Machine-learning estimates, not calculations

Q: What does ML-predicted r²SCAN+rVV10 give for the W(110)–LiAlO<sub>2</sub>(100) (γ-LiAlO2 structure) interface (remark: this method failed a lab check: a work of adhesion's change between two substrates)?
A: The interface separation energy is 1.2 J m⁻².

Task: estimate the ML-predicted r²SCAN+rVV10 result for MoO<sub>2</sub>(101) [P4<sub>2</sub>/mnm] on Ni(111) [Fm-3m].
Answer: work of separation per unit area 2.2 J m⁻²

Task: estimate the ML-predicted r²SCAN+rVV10 result for Ni<sub>3</sub>N(10-11) [P6<sub>3</sub>22] on Xe(110) [Fm-3m] (remark: this method failed a lab check: work of separation).
Answer: work of separation per unit area 0.3 J m⁻²

Task: estimate the ML-predicted r²SCAN+rVV10 result for Ta(110) on Ta2Si(101) (CuAl2 structure) (remark: this method has passed no lab check, and failed one on pairs that react).
Answer: interface separation energy 4.4 J m⁻²

Task: estimate the ML-predicted r²SCAN+rVV10 result for Si(100) [Fd-3m] on Ca<sub>2</sub>AsI(10-14) [R-3m].
Answer: work of separation per unit area 1 J m⁻²

Q: What does ML-predicted r²SCAN+rVV10 give for Pm-3m Ti3InN(100) on Pm-3m TbHg(110)?
A: The work of separation per unit area is 2.7 J m⁻².

Task: estimate the ML-predicted r²SCAN+rVV10 result for the Cu(111)–Si-terminated CoSi(111) (FeSi structure) interface (remark: this method has passed no lab check, and failed one on pairs that react).
Answer: interface separation energy 3.2 J m⁻²

Task: estimate the ML-predicted r²SCAN+rVV10 result for the CuZn(110)–BeAl<sub>2</sub>O<sub>4</sub>(100) (olivine structure) interface (remark: this method failed a lab check: a work of adhesion's change between two substrates).
Answer: interface separation energy 1.3 J m⁻²

Task: estimate the ML-predicted r²SCAN+rVV10 result for the La(111)–V<sub>2</sub>C(111) (ζ-Fe2N structure) interface (remark: this method has passed no lab check, and failed one on pairs that react).
Answer: interface separation energy 2.9 J m⁻²

Task: estimate the ML-predicted r²SCAN+rVV10 result for LaH<sub>2</sub>(111) [Fm-3m] on ScAl<sub>3</sub>C<sub>3</sub>(0001) [P6<sub>3</sub>/mmc] (remark: this method failed a lab check: work of separation).
Answer: work of separation per unit area 1.5 J m⁻²

Task: estimate the ML-predicted r²SCAN+rVV10 result for P-31m PbSb2O6(11-20) on F-43m ZnS(110).
Answer: work of separation per unit area 1.1 J m⁻²

Q: What does ML-predicted r²SCAN+rVV10 give for LaN(100) [Fm-3m] on ThCl<sub>4</sub>(001) [I4<sub>1</sub>/amd]?
A: The work of separation per unit area is 0.8 J m⁻².

Q: What does ML-predicted r²SCAN+rVV10 give for La(001) on Ti2N(101) (anti-rutile structure) (remark: this method has passed no lab check, and failed one on pairs that react)?
A: The interface separation energy is 2.5 J m⁻².

Task: estimate the ML-predicted r²SCAN+rVV10 result for P6/mmm NbB2(11-20) on I4/mcm KInTe2(110) (remark: this method failed a lab check: work of separation).
Answer: work of separation per unit area 1.3 J m⁻²

Q: What does ML-predicted r²SCAN+rVV10 give for TaSi<sub>2</sub>(0001) [P6<sub>4</sub>22] on SrCaGe(001) [Pnma] (remark: this method failed a lab check: work of separation)?
A: The work of separation per unit area is 1.8 J m⁻².

Q: What does ML-predicted r²SCAN+rVV10 give for CuAu(110) [P4/mmm] on SrTiN<sub>2</sub>(001) [P4/nmm] (remark: this method failed a lab check: work of separation)?
A: The work of separation per unit area is 1.1 J m⁻².